Machine-learning estimates, not calculations

| Formula | Symmetry | Case | Functional | Result |
|---|---|---|---|---|
| 4H-SiC | - | P_Si-Sn_C | surrogate HSE06 hybrid DFT | E_bind (neutral pair from neutral constituents, energy cost of separating the pair) 0.54 eV |
| monoclinic HfO2 | P21/c | interstitial Fe next to interstitial Ni | ML-HSE06 hybrid DFT | E_bind ((Feᵢ-Niᵢ) (q = +4) formed from Feᵢ (q = +2) + Niᵢ (q = +2), energy cost of separating the pair) -0.62 eV |
| HfZrO4 | Pc | Be on Zr's site next to C on Hf's site, an ordered alloy | estimated HSE06 hybrid DFT | E_bind (Fermi energy at the conduction band edge, energy cost of separating the pair) -0.5 eV |
| zinc-blende SiGe | F-43m | As on Ge's site next to C on Ge's site, an ordered alloy | estimated HSE06 hybrid DFT | E_bind (Fermi energy at the valence band edge, energy cost of separating the pair) -0.07 eV |
| α-quartz SiO₂ | P3₂21, trigonal | Be_Si-N_O | ML-estimated HSE06 hybrid DFT | E_bind (Fermi energy at the valence band edge, energy cost of separating the pair) 4.27 eV |
| α-Al₂O₃ | R3̄c, rhombohedral | As_O-Ta_Al | ML-HSE06 hybrid DFT | E_bind ((As_O-Ta_Al) (q = +5) formed from As_O (q = +3) + Ta_Al (q = +2), energy cost of separating the pair) -1.49 eV |
| h-BN | P6₃/mmc, hexagonal | P_B-Mnᵢ | estimated HSE06 hybrid DFT | E_bind ((P_B-Mnᵢ) (q = +3) formed from P_B (q = +2) + Mnᵢ (q = +1), energy cost of separating the pair) -1.77 eV |
| Ge | - | O_Ge-Beᵢ | ML-estimated HSE06 hybrid DFT | E_bind ((O_Ge-Beᵢ) (q = +2) formed from O_Ge (q = 0) + Beᵢ (q = +2), energy cost of separating the pair) 1.73 eV |
| GaN | - | Si_N-Clᵢ | ML-estimated HSE06 hybrid DFT | E_bind (neutral pair from neutral constituents, energy cost of separating the pair) 2.47 eV |
| 2H-WS₂ | - | Ti_W-Y_W | ML-predicted HSE06 hybrid DFT | E_bind ((Ti_W-Y_W) (q = 0) formed from Ti_W (q = 0) + Y_W (q = 0), energy cost of separating the pair) 0.59 eV |
| ZnO | - | N_O-Y_Zn | ML-HSE06 hybrid DFT | E_bind ((N_O-Y_Zn) (q = +4) formed from N_O (q = +3) + Y_Zn (q = +1), energy cost of separating the pair) -1.36 eV |
| AlN | - | Be_Al-La_Al | estimated HSE06 hybrid DFT | E_bind (Fermi energy at mid-gap, energy cost of separating the pair) 0.33 eV |
| cubic diamond (C) | - | Au_C-Cᵢ | ML-predicted HSE06 hybrid DFT | E_bind ((Au_C-Cᵢ) (q = 0) formed from Au_C (q = 0) + Cᵢ (q = 0), energy cost of separating the pair) 4.71 eV |
| monoclinic ZrO₂ | P2₁/c, monoclinic | Ge_Zr-Cᵢ | ML-HSE06 hybrid DFT | E_bind (Fermi level at the host's own trapped hole's level, energy cost of separating the pair) 0.72 eV |
| GaAs | - | Sn_Ga-Mnᵢ | surrogate HSE06 hybrid DFT | E_bind (neutral pair from neutral constituents, energy cost of separating the pair) 0.13 eV |
| hexagonal La₂O₃ | - | C_La-Ti_La | surrogate HSE06 hybrid DFT | E_bind ((C_La-Ti_La) (q = 0) formed from C_La (q = -1) + Ti_La (q = +1), energy cost of separating the pair) 1.03 eV |
| Si | - | Au_Si-K_Si | ML-predicted HSE06 hybrid DFT | E_bind ((Au_Si-K_Si) (q = +1) formed from Au_Si (q = 0) + K_Si (q = +1), energy cost of separating the pair) 2.15 eV |
| c-In₂O₃ | - | S_O-Si_In | ML-HSE06 hybrid DFT | E_bind ((S_O-Si_In) (q = +1) formed from S_O (q = 0) + Si_In (q = +1), energy cost of separating the pair) 0.58 eV |
| GaP | - | In_Ga-Clᵢ | estimated HSE06 hybrid DFT | E_bind ((In_Ga-Clᵢ) (q = 0) formed from In_Ga (q = 0) + Clᵢ (q = 0), energy cost of separating the pair) 0.13 eV |
| β-Ga₂O₃ | - | Be_Ga-Oᵢ | ML-predicted HSE06 hybrid DFT | E_bind ((Be_Ga-Oᵢ) (q = +1) formed from Be_Ga (q = 0) + Oᵢ (q = +1), energy cost of separating the pair) 1.15 eV |
| beta-Si₃N₄ | P6₃/m, hexagonal | Ti_Si-Siᵢ | ML-HSE06 hybrid DFT | E_bind (Fermi energy at mid-gap, energy cost of separating the pair) 1.42 eV |
| ceria (CeO2) | Fm-3m | interstitial Cl next to interstitial Co | ML-estimated HSE06 hybrid DFT | E_bind ((Clᵢ-Coᵢ) (q = -1) formed from Clᵢ (q = -1) + Coᵢ (q = 0), energy cost of separating the pair) 0.58 eV |
| zinc-blende InP | F-43m | O on P's site next to interstitial Na | estimated HSE06 hybrid DFT | E_bind ((O_P-Naᵢ) (q = +2) formed from O_P (q = +1) + Naᵢ (q = +1), energy cost of separating the pair) -0.16 eV |
| romarchite (SnO) | - | Hf_Sn-Li_Sn | ML-predicted HSE06 hybrid DFT | E_bind (neutral pair from neutral constituents, energy cost of separating the pair) 0.04 eV |